titanium containing dissolved selenium at 750 kelvin / ML-DFT (r2SCAN) / intergranular segregation free energy: -0.58 eV
rhodium containing dissolved hydrogen at 700 kelvin / ML-DFT (r2SCAN) / intergranular segregation free energy: -0.37 eV
rhodium containing dissolved iodine at 600 kelvin / ML-DFT (r2SCAN) / intergranular segregation free energy: -1.32 eV
silver containing dissolved yttrium at 500 kelvin / ML-DFT (r2SCAN) / intergranular segregation free energy: -0.43 eV
Hg in hcp Co at 550 K / ML-DFT (r2SCAN) / intergranular segregation free energy: -0.64 eV
H in Cu at 800 K / ML-DFT (r2SCAN) / intergranular segregation free energy: -0.20 eV
Rh in Co at 800 K / ML-DFT (r2SCAN) / intergranular segregation free energy: -0.22 eV
iridium containing dissolved iodine at 700 kelvin / ML-DFT (r2SCAN) / intergranular segregation free energy: -1.78 eV
Mn in an hcp Co matrix (T = 650 K) / ML-DFT (r2SCAN) / intergranular segregation free energy: -0.22 eV
aluminum containing dissolved gold at 400 kelvin / ML-DFT (r2SCAN) / intergranular segregation free energy: -0.47 eV
molybdenum containing dissolved ruthenium at 500 kelvin / ML-DFT (r2SCAN) / intergranular segregation free energy: -0.98 eV
platinum containing dissolved bromine at 850 kelvin / ML-DFT (r2SCAN) / intergranular segregation free energy: -0.93 eV